Estimates, from a fitted model

For each compound: ML-estimated band-gap energy [electron volts]; ML-estimated atomic volume [Å^3]; ML-estimated formation enthalpy [eV/atom]; ML-estimated bulk modulus B [GPa]; ML-estimated dielectric constant ε_∞
BaGe2F6 (No. 15) 5.40 17.08 -2.91 26 2.65
ZnS0.41Se0.59 2.93 21.5 -0.95 71 5.6
BaSr2YbO6 3.43 15.74 -3.00 90 3.69
BaTl2Ge0.9Sn0.1Se4 1.70 29.7 -0.88 25 7.2
IS2 2.14 31.2 0.01 11 5.8
CeErTe3 0.67 31.9 -1.61 53 11.2
NaTi1.84V0.16BiO6 3.08 12.16 -2.59 100 5.1
Mn0.8Ga2Zn0.2Se4 2.51 24.7 -0.79 44 6.5
ZnO0.94S0.06 3.13 12.45 -1.78 130 3.75
Ga0.62Al0.38P 2.36 20.4 -0.63 90 8.4
VCu2Se2O 0.72 17.85 -0.84 46 9.4
Cs2WCl4.1O1.9 3.10 27.9 -1.92 11 2.81
AgYSnS4 1.65 23.2 -1.12 64 6.5
SrPd(IO3)4 1.91 15.88 -0.76 34 3.99
B2W(PbO2)6 2.96 15.56 -1.76 48 4.80
Zn0.06TeSi0.94 1.03 28.1 -0.14 30 13.3
Sb2S1.57Se1.43 1.39 25.5 -0.27 29 13.5
Ag2CdGeTe4 0.73 31.0 -0.19 42 10.7
Ba3Si0.99Ge0.01Sb2Se8 1.39 30.1 -1.22 31 7.4
V2Tl3CuSe12 (No. 14) 0.82 26.0 -0.40 26 9.3
CuCl3 1.78 23.8 -0.59 13 4.61
Cs2AgBi0.31Sb0.69Br6 2.14 35.9 -1.23 23 4.93
BaSrGeO4 5.19 15.81 -2.87 80 3.34
Cs2AgBi0.97Sb0.03Cl6 2.73 31.6 -1.52 27 3.97
Ba2BeS3 3.59 25.3 -2.00 50 4.77
Ga1.45In0.55O3 4.09 11.25 -2.15 170 3.65
Na5.6Ag0.4ZnSe4 2.65 24.3 -1.11 30 4.14
NaCr4GaO8 2.79 10.40 -2.35 180 4.30
Mg2NI 3.29 18.47 -1.02 66 4.98
Ba3Sm2Cr2As2S14 1.59 23.9 -1.47 42 6.0
Cs3CeFeSe10Ge3 1.48 31.5 -1.00 21 5.2
Mg2BiO4 2.02 12.08 -2.23 120 4.41